Learned estimates of DFT results for known or invented materials (not simulated directly):

Formula	Space group	System	Theory	Remark	Result
tetragonal BeCl$_{2}$ (beryllium chloride)	I4$_{1}$/acd, #142	interstitial Fe atom	an ML model of the study of a defect (r²SCAN+rVV10, against HSE06's band edges)	further charges may be stable	defect formation energy (DFE) with E$_{F}$ at the center of the band gap, under defect-favoring growth conditions 2.79 eV
ZnAs	Pbca	neutral As vacancy, As-rich	ML-r²SCAN+rVV10	-	defect formation energy 2.23 eV